These notes report only estimates from a machine-learned model of what the named methods would give, not calculations or measurements. Some random noise has been added.

Estimated segregation energy for the Sb/Ge(110) heterointerface hosting Nb at an interstitial site (remark: an idealized interface) (ML-r2SCAN): about -2.6 eV.
For the Sr/Si(001) heterointerface hosting N substituting for Si (remark: an idealized interface), the ML-r2SCAN minimum segregation energy (interface minus semiconductor interior, at the most favourable site) is about -2.3 eV.
ML-r2SCAN interfacial segregation energy (energy at the preferred interface site, taking the semiconductor interior as zero) for the Ru_i defect at the interface between amorphous La0.6Al0.4O1.5 and Ge(001) (remark: an idealized interface; a learned potential made the glass): -0.65 eV.
ML-r2SCAN puts the bulk-to-interface segregation energy for the Co_i defect placed at the Pt5Ga3-on-Si(001) interface (remark: an idealized interface) at -1.6 eV.
The ML-r2SCAN number for the segregation energy per atom (most stable interface position minus a position inside the semiconductor) of Er on Si(001) with the Te-on-Si substitution at the interface (remark: an idealized interface) is -3.3 eV.
Turning to PtZn (relaxed from COD 1522602) on Si(001) with Te occupying one Si site at the interface (remark: an idealized interface), the ML-r2SCAN segregation energy (minimum dopant energy over interface sites minus its energy within the semiconductor) amounts to about -1.75 eV.
[ML-r2SCAN] The segregation energy per dopant atom for an extra Sc atom between lattice sites in the interfacial region of amorphous SiO2/SiGe3(001) (remark: an idealized interface; a learned potential made the glass) is -4.0 eV.
Here the minimum segregation energy (interface minus semiconductor interior, at the most favourable site) for interstitial N placed at the amorphous TaYO4-on-Si(001) interface (remark: an idealized interface; a learned potential made the glass) is given by ML-r2SCAN as -1.0 eV.
For a system consisting of an extra Cu atom between lattice sites at the interface between amorphous In0.9P0.1O1.6 and Si(001) (remark: an idealized interface; a learned potential made the glass), the ML-r2SCAN segregation energy per dopant atom is -0.39 eV.
